{"compound": "rhombohedral Cu4Zn3Al2 intermetallic", "space_group": "R-3m", "method": "ML-DFT-r2SCAN", "real part of the dielectric function at 633 nm": -3.0}
{"compound": "Zr3Ir2AuTi3", "space_group": "P-62m", "method": "ML-DFT-r2SCAN", "real part of the dielectric function at 633 nm": -2.2}
{"compound": "tetragonal Y4AlFe3Si2 (yttrium aluminum iron silicide)", "space_group": "I-4m2", "method": "ML-DFT-r2SCAN", "real part of the dielectric function at 633 nm": 0.6}
{"compound": "orthorhombic LaSiBi", "space_group": "Cmcm", "method": "ML-r²SCAN+rVV10", "real part of the dielectric function at 633 nm": 2.0}
{"compound": "orthorhombic Mg2Ag4Zn intermetallic", "space_group": "Cmmm", "method": "ML-DFT-r2SCAN", "real part of the dielectric function at 633 nm": -18.1}
{"compound": "orthorhombic CaIr2Zn10 intermetallic", "space_group": "Fmmm", "method": "ML-DFT-r2SCAN", "real part of the dielectric function at 633 nm": -11.5}
{"compound": "orthorhombic Mg6AlSiAg8", "space_group": "Fddd", "method": "ML-DFT-r2SCAN", "real part of the dielectric function at 633 nm": -13.8}
{"compound": "hexagonal Al2SbP", "space_group": "P6_3/mmc", "method": "ML-DFT-r2SCAN", "real part of the dielectric function at 633 nm": 14.5}
{"compound": "tetragonal Sr4CaY3Te3RhSe8", "space_group": "P4/mmm", "method": "ML-r²SCAN+rVV10", "real part of the dielectric function at 633 nm": 6.3}
{"compound": "orthorhombic Zr4CaB2C3S", "space_group": "Pbam", "method": "ML-DFT-r2SCAN", "real part of the dielectric function at 633 nm": 4.6}
{"compound": "monoclinic CaMgAg6 intermetallic", "space_group": "C2/m", "method": "ML-DFT-r2SCAN", "real part of the dielectric function at 633 nm": -17.5}
{"compound": "BaAu2InZn", "space_group": "P4/nmm", "method": "ML-DFT-r2SCAN", "real part of the dielectric function at 633 nm": -12.3}
{"compound": "monoclinic Sr3Ru2Pd3 intermetallic", "space_group": "C2/m", "method": "ML-DFT-r2SCAN", "real part of the dielectric function at 633 nm": 0.4}
{"compound": "Y8Al4Sn24Pd3", "space_group": "Pmm2", "method": "ML-DFT-r2SCAN", "real part of the dielectric function at 633 nm": -6.0}
{"compound": "orthorhombic CaLaPtGa intermetallic", "space_group": "Amm2", "method": "ML-DFT-r2SCAN", "real part of the dielectric function at 633 nm": -4.9}
{"compound": "orthorhombic YAuBe4 intermetallic", "space_group": "Cmcm", "method": "ML-DFT-r2SCAN", "real part of the dielectric function at 633 nm": -6.8}
{"compound": "tetragonal MnFeHfN3 (manganese iron hafnium nitride)", "space_group": "I4/mmm", "method": "ML-DFT-r2SCAN", "real part of the dielectric function at 633 nm": 6.2}
{"compound": "hexagonal Pd6SiSb2", "space_group": "P-62m", "method": "ML-DFT-r2SCAN", "real part of the dielectric function at 633 nm": -1.4}
{"compound": "monoclinic In5TeSe5", "space_group": "C2/m", "method": "ML-DFT-r2SCAN", "real part of the dielectric function at 633 nm": 5.9}
{"compound": "hexagonal Nb3CoY3Ge2 (niobium cobalt yttrium germanide)", "space_group": "P-62m", "method": "ML-DFT-r2SCAN", "real part of the dielectric function at 633 nm": 2.0}
{"compound": "PdBi3", "space_group": "Cmcm", "method": "ML-r²SCAN+rVV10", "real part of the dielectric function at 633 nm": -11.6}
{"compound": "tetragonal La2NiIn intermetallic", "space_group": "P4/mmm", "method": "ML-DFT-r2SCAN", "real part of the dielectric function at 633 nm": 0.6}
{"compound": "rhombohedral Sr2YCu2Al7 intermetallic", "space_group": "R-3m", "method": "ML-DFT-r2SCAN", "real part of the dielectric function at 633 nm": -2.0}
{"compound": "tetragonal Lu2Ti3Cu4Si6 (lutetium titanium copper silicide)", "space_group": "P4/mmm", "method": "ML-DFT-r2SCAN", "real part of the dielectric function at 633 nm": 4.2}
{"compound": "Ca3Pt4Ga2", "space_group": "C2/m", "method": "ML-DFT-r2SCAN", "real part of the dielectric function at 633 nm": -3.8}
{"compound": "tetragonal La2PtSbAl6", "space_group": "P4/mmm", "method": "ML-DFT-r2SCAN", "real part of the dielectric function at 633 nm": 1.8}
{"compound": "tetragonal NbIrAuZn intermetallic", "space_group": "P4mm", "method": "ML-DFT-r2SCAN", "real part of the dielectric function at 633 nm": -2.8}
{"compound": "tetragonal Ti2Ru5InP2 (titanium ruthenium indium phosphide)", "space_group": "P4/mbm", "method": "ML-DFT-r2SCAN", "real part of the dielectric function at 633 nm": 12.6}
{"compound": "Ca3RuInP4", "space_group": "Pmc21", "method": "ML-DFT-r2SCAN", "real part of the dielectric function at 633 nm": 9.0}
{"compound": "rhombohedral Nb2Rh3Pt intermetallic", "space_group": "R-3m", "method": "ML-DFT-r2SCAN", "real part of the dielectric function at 633 nm": -2.9}
{"compound": "tetragonal ZnZr2Pd9 intermetallic", "space_group": "P4/mmm", "method": "ML-DFT-r2SCAN", "real part of the dielectric function at 633 nm": 18.0}
{"compound": "V5Mo2Rh", "space_group": "I4/mmm", "method": "ML-DFT-r2SCAN", "real part of the dielectric function at 633 nm": -4.9}